Estimates, from a fitted model

For each compound: ML-estimated formation enthalpy per atom [eV/atom]; ML-estimated shear modulus [GPa]; ML-estimated characteristic Debye temperature [K]
C1 Sr2 -0.01, 15.1, 215
Rh3 Y1 [No. 221] -0.51, 65, 311
Cd1 Cu1 Zr2 -0.18, 42.3, 280
CaSO<sub>3</sub> (calcium sulfite) -2.4, 29.0, 411
Cs1 F4 Gd1 -3.9, 19.8, 240
Ni1 Rh2 0.02, 116, 462
Ag18 Fe2 O21 Se3 -0.62, 19.9, 229
K<sub>2</sub>Se<sub>5</sub> (potassium pentaselenide) -0.63, 9.5, 173
La<sub>0.9</sub>Ca<sub>0.1</sub>Ga<sub>6.09</sub> -0.36, 34.5, 297
Fe1 Gd1 Mn2 S5 -1.2, 32.3, 300
TiC<sub>2</sub> (titanium dicarbide) -0.37, 134, 858
Cl1 Gd3 O4 -3.6, 46.1, 327
C2 Mg1 O6 Sr1 -2.4, 40.4, 492
Cs1 Cu1 F3 -2.4, 16.4, 228
Ge2 Na1 -0.13, 17.1, 255
F12 Sc3 Sm1 -4.3, 40.1, 421